Estimated by a model fitted to DFT

* Pm-3m ScAl3(100) on Fd-3m LaMg2(100): estimated r2SCAN+rVV10 ideal work of separation (W_sep) 2.01 J/m^2
* magnesium diboride (10-11) grown on zirconium diboride (10-11): estimated r2SCAN+rVV10 ideal work of separation (W_sep) 4.88 J/m^2